Estimates from a network trained on simulations for possibly hypothetical materials (not first-principles results).

formula	space group	method	result
SrCa<sub>2</sub>Sb<sub>2</sub>O<sub>6</sub>	P-1	ML-r²SCAN	hydrostatic bulk modulus 39 GPa
ZnVO<sub>3</sub>	Cmcm	ML-r²SCAN+U	predicted least direct gap 2.29 eV
K<sub>2</sub>TiH<sub>2</sub>F<sub>8</sub>	P2<sub>1</sub>/c	ML-r²SCAN shifted to the HSE06 gap	onset of direct absorption at 10 per μm 7.50 eV
DyNi6Si4	P42/mmc, No. 131	ML-r²SCAN	volume 12.5 Å³/atom